Task: estimate the ML-DFT-r2SCAN result for Mg6IrPd5 (space group Cmmm).
Answer: longitudinal sound velocity 4.57 km/s

Task: estimate the ML-DFT-r2SCAN result for YbRe3O12 (space group #65).
Answer: longitudinal sound velocity 2.98 km/s

Q: What does ML-DFT-r2SCAN give for Ca3IrC4 (space group #12)?
A: The longitudinal sound velocity is 5.04 km/s.

Task: estimate the ML-DFT-r2SCAN result for RhAs2O6 (space group #12).
Answer: longitudinal sound velocity 6.90 km/s

Q: What does ML-DFT-r2SCAN give for La8Mg8GaCo7 (space group #123)?
A: The longitudinal sound velocity is 3.86 km/s.

Q: What does ML-r2SCAN+rVV10 give for C4Na10MgN2O5 (space group P-1)?
A: The longitudinal sound velocity is 6.04 km/s.

Q: What does ML-DFT-r2SCAN give for LaO2 (space group #164)?
A: The longitudinal sound velocity is 5.25 km/s.

Task: estimate the ML-DFT-r2SCAN result for Ag7In (space group #225).
Answer: longitudinal sound velocity 3.69 km/s

Q: What does ML-DFT-r2SCAN give for Cs4Mg3F10 (space group C2)?
A: The longitudinal sound velocity is 3.73 km/s.

Task: estimate the ML-DFT-r2SCAN result for Ho5In3Sn4Rh6Au2 (space group #140).
Answer: longitudinal sound velocity 4.05 km/s

Task: estimate the ML-DFT-r2SCAN result for La9Ga4Fe2 (space group C2/c).
Answer: longitudinal sound velocity 3.14 km/s

Task: estimate the ML-r2SCAN+rVV10 result for La6GaSb2 (space group P-62m).
Answer: longitudinal sound velocity 3.58 km/s

Task: estimate the ML-DFT-r2SCAN result for ScZr3Fe2Al6 (space group #160).
Answer: longitudinal sound velocity 6.82 km/s

Task: estimate the ML-r2SCAN+rVV10 result for Li4AsTe4 (space group #12).
Answer: longitudinal sound velocity 2.90 km/s

Q: What does ML-r2SCAN+rVV10 give for Ba11Ta6Te28 (space group #1)?
A: The longitudinal sound velocity is 2.73 km/s.

Task: estimate the ML-DFT-r2SCAN result for WSc4 (space group #31).
Answer: longitudinal sound velocity 4.77 km/s